# Output of a DFT surrogate for possibly hypothetical materials (not simulated directly)

MgPd5Zn2 [I4/mmm]
functional: ML-r²SCAN
optical absorption per unit volume of a small spherical particle in water between 700 and 1350 nm: 4.6 μm²/μm³

Sr2InPd3Fe4 [P-4m2]
functional: ML-r²SCAN+rVV10
optical absorption per unit volume of a small spherical particle in water between 700 and 1350 nm: 5.3 μm²/μm³

rhombohedral Ba2 Cu6 Ga1 Pt1 [R-3m]
functional: ML-r²SCAN
optical absorption per unit volume of a small spherical particle in water between 700 and 1350 nm: 5.9 μm²/μm³

trigonal As2 S1 Sc3 [P-3m1]
functional: ML-r²SCAN
optical absorption per unit volume of a small spherical particle in water between 700 and 1350 nm: 12 μm²/μm³

orthorhombic Al3 Ni3 Pd5 Ti6 Zn6 [Pmm2]
functional: ML-r²SCAN
optical absorption per unit volume of a small spherical particle in water between 700 and 1350 nm: 4.1 μm²/μm³

GeIr3SiC3 [Pmmm]
functional: ML-r²SCAN
optical absorption per unit volume of a small spherical particle in water between 700 and 1350 nm: 6.5 μm²/μm³

hexagonal Cu4 Ga2 Y1 Zr1 [P-6m2]
functional: ML-r²SCAN
optical absorption per unit volume of a small spherical particle in water between 700 and 1350 nm: 6.9 μm²/μm³

rhombohedral Co2 Ge4 Mg1 [R-3m]
functional: ML-r²SCAN
optical absorption per unit volume of a small spherical particle in water between 700 and 1350 nm: 6.1 μm²/μm³

HfPt2B4 [Immm]
functional: ML-r²SCAN
optical absorption per unit volume of a small spherical particle in water between 700 and 1350 nm: 5.4 μm²/μm³

tetragonal Au1 Ir2 Ta1 [P4/mmm]
functional: ML-r²SCAN
optical absorption per unit volume of a small spherical particle in water between 700 and 1350 nm: 4.0 μm²/μm³

rhombohedral Ag4 Mg6 Se3 Sr4 V2 [R-3m]
functional: ML-r²SCAN
optical absorption per unit volume of a small spherical particle in water between 700 and 1350 nm: 7.5 μm²/μm³

rhombohedral Ca1 Ga18 Mg1 Ru1 Y2 [R3m]
functional: ML-r²SCAN
optical absorption per unit volume of a small spherical particle in water between 700 and 1350 nm: 3.0 μm²/μm³

cubic La3 S1 Sn1 [Pm-3m]
functional: ML-r²SCAN+rVV10
optical absorption per unit volume of a small spherical particle in water between 700 and 1350 nm: 9 μm²/μm³

orthorhombic Ag3 Al4 Zn1 [Immm]
functional: ML-r²SCAN
optical absorption per unit volume of a small spherical particle in water between 700 and 1350 nm: 3.0 μm²/μm³

NbBaZnAl [F-43m]
functional: ML-r²SCAN
optical absorption per unit volume of a small spherical particle in water between 700 and 1350 nm: 5.6 μm²/μm³

orthorhombic Ba3 Ga2 Si2 [Immm]
functional: ML-r²SCAN
optical absorption per unit volume of a small spherical particle in water between 700 and 1350 nm: 5.0 μm²/μm³

rhombohedral Rh1 Ru2 Sc4 Zn1 [R-3m]
functional: ML-r²SCAN
optical absorption per unit volume of a small spherical particle in water between 700 and 1350 nm: 5.7 μm²/μm³

tetragonal Al3 Fe8 Ti16 [I4/mmm]
functional: ML-r²SCAN
optical absorption per unit volume of a small spherical particle in water between 700 and 1350 nm: 3.7 μm²/μm³

hexagonal Ga1 La2 Ru1 [P6$_3$cm]
functional: ML-r²SCAN
optical absorption per unit volume of a small spherical particle in water between 700 and 1350 nm: 4.9 μm²/μm³

ZrPdPt2 [P4/mmm]
functional: ML-r²SCAN
optical absorption per unit volume of a small spherical particle in water between 700 and 1350 nm: 1.3 μm²/μm³

tetragonal Ba1 La8 Ru3 Sr1 Zn48 [P4mm]
functional: ML-r²SCAN
optical absorption per unit volume of a small spherical particle in water between 700 and 1350 nm: 3.8 μm²/μm³

Sc4B2N3 [P-3m1]
functional: ML-r²SCAN
optical absorption per unit volume of a small spherical particle in water between 700 and 1350 nm: 11 μm²/μm³

orthorhombic Co2 Cu1 Y1 [Cmcm]
functional: ML-r²SCAN
optical absorption per unit volume of a small spherical particle in water between 700 and 1350 nm: 4.7 μm²/μm³

Au2InSn [R3m]
functional: ML-r²SCAN
optical absorption per unit volume of a small spherical particle in water between 700 and 1350 nm: 2.4 μm²/μm³